Rb2BiMoNO8 in Amm2
functional: ML-r²SCAN shifted to the HSE06 gap + spin-orbit coupling
index of refraction at 589 nm: 1.9